Approximate values from a learned model for materials that may not exist.

Crystal	Method	Remark	Result
amorphous GaGeAsSe (atomic ratio Ga:Ge:As:Se = 15:18:10:57)	ML-hybrid DFT (HSE06)	a learned potential made the glass	predicted band gap (tail states excluded) 2.18 eV
amorphous Si75La15Mg10 oxide	ML-DFT (r2SCAN)	a learned potential made the glass	predicted band gap (tail states included) 4.43 eV
amorphous Si14.4Al8.4Y7.4Ta4.9O64.9	ML-DFT (r2SCAN)	a learned potential made the glass	predicted band gap (tail states included) 4.18 eV
amorphous Si33.9Mg2.5O50.2N13.4	ML-DFT (r2SCAN)	a learned potential made the glass	predicted band gap (tail states included) 3.88 eV
amorphous GeAsSbTe (atomic ratio Ge:As:Sb:Te = 24:33:20:23)	ML-r²SCAN+D3	a learned potential made the glass	predicted band gap (tail states excluded) 1.05 eV
amorphous Si64Sc36 oxynitride with 6% N	ML-DFT (r2SCAN)	a learned potential made the glass	predicted band gap (tail states included) 3.76 eV
amorphous Ti16.4Si9.4La9.1O65.2	ML-hybrid DFT (HSE06)	a learned potential made the glass	predicted band gap (tail states included) 4.52 eV
amorphous AsSbSe (atomic ratio As:Sb:Se = 41:20:39)	ML-r²SCAN+D3	a learned potential made the glass	predicted band gap (tail states excluded) 1.38 eV
amorphous Al29Si9.2O61.8	ML-hybrid DFT (HSE06)	a learned potential made the glass	predicted band gap (tail states included) 5.44 eV
amorphous Si28.5Sc4.1Y1.7O65.7	ML-hybrid DFT (HSE06)	a learned potential made the glass	predicted band gap (tail states included) 5.93 eV
amorphous Ge24As6Se63S7	ML-r²SCAN+D3	a learned potential made the glass	predicted band gap (tail states excluded) 1.82 eV
amorphous GeAsTeSe (atomic ratio Ge:As:Te:Se = 35:19:43:3)	ML-r²SCAN+D3	a learned potential made the glass	predicted band gap (tail states excluded) 1.01 eV
amorphous Si12.9Mg12.5Ta10.4O64.2	ML-hybrid DFT (HSE06)	a learned potential made the glass	predicted band gap (tail states included) 5.12 eV
amorphous Si20.6Mg19O60.3	ML-hybrid DFT (HSE06)	a learned potential made the glass	predicted band gap (tail states included) 5.39 eV
amorphous GeSiSbSe (atomic ratio Ge:Si:Sb:Se = 44:13:9:34)	ML-hybrid DFT (HSE06)	a learned potential made the glass	predicted band gap (tail states excluded) 1.60 eV
amorphous Si18.6Sr12.5Al4.9Ta1.9O62	ML-DFT (r2SCAN)	a learned potential made the glass	predicted band gap (tail states included) 4.34 eV
amorphous Zn33.3Si11.1O55.6	ML-DFT (r2SCAN)	a learned potential made the glass	predicted band gap (tail states included) 2.90 eV
amorphous Al25.5Y9.8Si3.9O60.8	ML-hybrid DFT (HSE06)	a learned potential made the glass	predicted band gap (tail states included) 5.36 eV
amorphous La54Sc36Al10 oxynitride with 40% N	ML-DFT (r2SCAN)	a learned potential made the glass	predicted band gap (tail states included) 2.49 eV
amorphous Mg15.1Ti10.3Sc7.9Si6.3O60.3	ML-DFT (r2SCAN)	a learned potential made the glass	predicted band gap (tail states included) 3.36 eV
amorphous SiAsSe (atomic ratio Si:As:Se = 15:48:37)	ML-r²SCAN+D3	a learned potential made the glass	predicted band gap (tail states excluded) 1.69 eV
amorphous Ge39Ga31Te15S15	ML-hybrid DFT (HSE06)	a learned potential made the glass	predicted band gap (tail states excluded) 1.75 eV
amorphous GeTeSe (atomic ratio Ge:Te:Se = 28:65:7)	ML-r²SCAN+D3	a learned potential made the glass	predicted band gap (tail states excluded) 0.96 eV
amorphous Si26.8Sr7.1Ti1.8O64.3	ML-hybrid DFT (HSE06)	a learned potential made the glass	predicted band gap (tail states included) 4.77 eV